Estimated by a model fitted to DFT

Crystal; Space group; Case; Method; Remark; (0/2-) level's depth below the conduction band minimum [eV]
HfSiO4 (hafnium(IV) silicate); I41/amd; Sc-Cl pair (ScHf–ClO); surrogate HSE06; shallow levels aren't counted; 0.79